Estimated by a model fitted to DFT

We ran ML-predicted r2SCAN+rVV10 on P-4m2 InGaAs2(100) [zincblende (110)] grown on Pbcm TlF(001) and found that its work of separation is 0.4 J/m2.